Surrogate-model predictions for known or invented materials (not simulated directly).

| crystal | space group | case | theory | remark | result |
|---|---|---|---|---|---|
| SnAgEr₃S₇ | P6₃, hexagonal | - | ML-r²SCAN | - | static permittivity 15.8 |
| film of tetragonal AgTcO₄(001) on cubic ZrO₂(111) | - | - | ML-r2SCAN+rVV10 | this method failed a lab check | work of separation 1.02 J/m² |
| amorphous Si53Ta47 oxide | - | - | ML-r2SCAN+rVV10 | a learned potential made the glass | density 4.75 g/cm³ |
| AuTl₃O₃ | C2/m, monoclinic | oxygen-on-gold antisite, in the growth regime where the defect forms most readily | ML-r2SCAN with HSE06 band edges | further charges may be stable | formation energy with Fermi level in mid gap 1.32 eV |